Surrogate-model predictions

Crystal	Space group	System	Method	Remark	Result
InGaZnO4	P2/m	Li on the Zn site next to Ta at a Zn site, an ordered alloy	surrogate HSE06	shallow levels aren't counted	(+2/+1) level measured from the valence band maximum 2.76 eV
rock-salt MgO	-	one C atom in place of a host O atom as a nearest neighbour of the Al_Mg substitutional defect	surrogate HSE06	-	energy lowering upon pairing, Al_Mg(+1) + C_O(+4) → Al_Mg–C_O(+5) -1.05 eV